Estimated by a model fitted to DFT

estimated HSE06 predicts that the K-Mn pair (K<sub>i</sub>–Mn<sub>i</sub>) in polar orthorhombic hafnia (#29) has a binding energy (positive if they attract) (K_i(-1) + Mn_i(-3) → K_i–Mn_i(-4)) of 0.3 eV. ML-predicted HSE06 gives Si on C's site next to Zn on Si's site in 4H-SiC (P63mc) a binding energy (positive if they attract) (Si_C(0) + Zn_Si(-2) → Si_C–Zn_Si(-2)) of -0.04 eV.